# A fitted model's guesses

BaSnS3 (Pnma), Al on Sn's site by ML-r2SCAN+rVV10 with HSE06 band edges (remark: further charges may be stable) -> (0/1-) CTL above the VBM 0.46 eV
Ir$_{3}$RhCs$_{12}$F$_{28}$ (Immm, orthorhombic), antisite cesium on the iridium sublattice by ML-r2SCAN with HSE06 band edges (remark: further charges may be stable) -> (0/1-) CTL above the VBM 1.18 eV
InBiO$_{3}$ (P$\bar{1}$, triclinic), oxygen vacancy by ML-r2SCAN with HSE06 band edges (remark: further charges may be stable) -> (0/1-) CTL above the VBM 3.16 eV
AgYBaSe$_{2}$S (Cmcm, orthorhombic), nickel incorporated on the yttrium sublattice by ML-HSE06 hybrid DFT (remark: further charges may be stable) -> (0/1-) CTL above the VBM 0.04 eV
BaCa(CO3)2 (barium calcium carbonate) (P21/m, #11), Cl dopant on an O site by ML-HSE06 hybrid DFT (remark: further charges may be stable) -> (0/1-) CTL above the VBM 3.59 eV
LaBi3Se6 (P21/m), Se on Bi's site by ML-r2SCAN+rVV10 with HSE06 band edges (remark: further charges may be stable) -> (0/1-) CTL above the VBM 0.73 eV
Ag$_{2}$CdY$_{2}$GeSe$_{3}$S$_{4}$ (P$\bar{1}$, triclinic), nitrogen incorporated on the sulfur sublattice by ML-DD-RSH-CAM (remark: further charges may be stable) -> (0/1-) CTL above the VBM 0.39 eV
Sc$_{2}$LaRb$_{3}$Se$_{6}$ (I4$_{1}$/a, tetragonal), calcium incorporated on the rubidium sublattice by ML-r2SCAN+rVV10 with HSE06 band edges (remark: further charges may be stable) -> (0/1-) CTL above the VBM 2.76 eV
AlGaCu$_{2}$O$_{4}$ (P$\bar{3}$m1, trigonal), nitrogen incorporated on the oxygen sublattice by ML-DD-RSH-CAM (remark: further charges may be stable) -> (0/1-) CTL above the VBM 1.55 eV
BaP$_{2}$F$_{12}$ (P1, triclinic), oxygen incorporated on the phosphorus sublattice by ML-HSE06 hybrid DFT (remark: further charges may be stable) -> (0/1-) CTL above the VBM 4.21 eV
Sr$_{2}$BrCl$_{3}$ (R$\bar{3}$m, rhombohedral), lithium incorporated on the strontium sublattice by ML-r2SCAN+rVV10 with HSE06 band edges (remark: further charges may be stable) -> (0/1-) CTL above the VBM 1.64 eV
Zr2Sb2O7 (C2/c), Mo on Sb's site by ML-r2SCAN with HSE06 band edges (remark: further charges may be stable) -> (0/1-) CTL above the VBM 3.03 eV